Machine-learning estimates for possibly hypothetical materials (not first-principles results):

We ran ML-HSE06 hybrid DFT on Ba₂K₂O₆U (C2/m, monoclinic) and found that its estimated electronic band gap is 4.19 eV.
We ran ML-HSE06 hybrid DFT on Zn7Si9BP15 (Pmn21) and found that its estimated electronic band gap is 1.40 eV.
When Fe₂In₃Mg₁₀N₂₀Ta₅ (Pbca, orthorhombic) is calculated with ML-HSE06 hybrid DFT, the estimated electronic band gap is 2.30 eV.
We ran ML-HSE06 hybrid DFT on Al₂Cl₄ErN₄Sr₄ (R3, rhombohedral) (remark: 4f levels left out) and found that its estimated electronic band gap is 0.82 eV.
We ran ML-G0W0 with spin-orbit coupling on Ca12RuV7O32 (P1) and found that its estimated electronic band gap is 3.21 eV.
We ran ML-HSE06 hybrid DFT on As₈BaCu₈La₂Mn₄ (I4/mmm, tetragonal) and found that its estimated electronic band gap is 0.00 eV.
When BaCaGaO₉P₂ (Pnma, orthorhombic) is calculated with ML-HSE06 hybrid DFT, the estimated electronic band gap is 1.49 eV.
When BrF₈OP (P-42₁m, tetragonal) is calculated with ML-HSE06 hybrid DFT, the estimated electronic band gap is 4.90 eV.
We ran ML-HSEsol on La₃O₆Sm (P2₁2₁2, orthorhombic) (remark: 4f levels left out) and found that its estimated electronic band gap is 5.14 eV.
We ran ML-HSE06 hybrid DFT on F₉O₃V₄ (Cmmm, orthorhombic) and found that its estimated electronic band gap is 1.27 eV.
When Pt2InSe3 (P-3m1) is calculated with ML-HSE06 hybrid DFT, the estimated electronic band gap is 0.00 eV.
When Li₃O₄Tc (Pmmn, orthorhombic) is calculated with ML-HSE06 hybrid DFT, the estimated electronic band gap is 2.35 eV.
When CuTe (P6₃/mmc, hexagonal) is calculated with ML-HSE06 hybrid DFT, the estimated electronic band gap is 0.00 eV.
We ran ML-HSE06 hybrid DFT on La₄Se₇Sr (Pmn2₁, orthorhombic) and found that its estimated electronic band gap is 1.62 eV.
We ran ML-HSE06 hybrid DFT on Al₁₄H₁₈N₄Se₂ (P6₃/mcm, hexagonal) and found that its estimated electronic band gap is 2.73 eV.
We ran ML-DD-r2SCANH with spin-orbit coupling on HgMn₃Te₄ (P-43m, cubic) and found that its estimated electronic band gap is 1.77 eV.
When As₄Sm₃Th (Cmmm, orthorhombic) is calculated with ML-HSE06 hybrid DFT (remark: 4f levels left out), the estimated electronic band gap is 0.00 eV.
When CsI₅Rb₄ (Immm, orthorhombic) is calculated with ML-HSE06 hybrid DFT, the estimated electronic band gap is 4.86 eV.
We ran ML-HSE06 hybrid DFT on RbI₂·H₂O (Pnma, orthorhombic) and found that its estimated electronic band gap is 3.05 eV.
When Al₃H₁₂La (R-3m, rhombohedral) is calculated with ML-HSE06+D3, the estimated electronic band gap is 4.52 eV.
We ran ML-DD-r2SCANH with spin-orbit coupling on AlBSb₂ (I-42d, tetragonal) and found that its estimated electronic band gap is 1.01 eV.
We ran ML-HSE06 hybrid DFT on B₃LaTe₆ (P4/ncc, tetragonal) and found that its estimated electronic band gap is 1.34 eV.
When YLuCu6O8 (Pmn21) is calculated with ML-HSE06 hybrid DFT, the estimated electronic band gap is 0.71 eV.
When Bi₂MoO₅ (Pc, monoclinic) is calculated with ML-HSE06 hybrid DFT, the estimated electronic band gap is 0.78 eV.
When Ca₃Cr₂Fe₄O₃₆Tc₆Y₆ (Cm, monoclinic) is calculated with ML-HSE06 hybrid DFT, the estimated electronic band gap is 1.95 eV.
When AsBeGaInPS (Cm, monoclinic) is calculated with ML-HSE06 hybrid DFT, the estimated electronic band gap is 1.96 eV.
We ran ML-DD-RSH-CAM with spin-orbit coupling on CaHfV2O8 (P-1) and found that its estimated electronic band gap is 5.69 eV.
When Al₉Si₈Te₈ (R-3m, rhombohedral) is calculated with ML-HSE06 hybrid DFT, the estimated electronic band gap is 0.81 eV.
We ran ML-HSE06 hybrid DFT on Co₃O₈V₂ (P-1, triclinic) and found that its estimated electronic band gap is 3.18 eV.
When Rh₂SnSr₂ (P4/mbm, tetragonal) is calculated with ML-HSE06 hybrid DFT, the estimated electronic band gap is 0.00 eV.
When Ba₇S₅SeTe (I-4, tetragonal) is calculated with ML-HSE06 hybrid DFT, the estimated electronic band gap is 2.88 eV.
When F₆RbTl₂W (C2/m, monoclinic) is calculated with ML-HSE06 hybrid DFT, the estimated electronic band gap is 1.49 eV.